Estimates, from a fitted model

compound | ML-estimated mean atomic volume [Å³]
Te2Ca3Br2O6 | 19.19
CuH3Al3S3OSb3 | 19.58
Cs2CdSm4Se8 | 31.0
BaAs2Fe2O7 | 13.94
DyScSn | 25.5
TbY2ClO4 | 16.36
Y3Fe4B4C3 | 11.72
Al2Co3S2 | 13.60
BaC3LiO9Sm | 12.21
Rb3SbSe4 | 35.9
C2/c BC6H4Br0.15Cl0.85O2 | 12.04
AlHBr2 | 24.9
KNdSi2I4O16 | 15.27
Sr3NiSiO6 | 13.57
Ho4Zn4B8P2O27 | 10.21
P2CTe2S2F2 | 24.4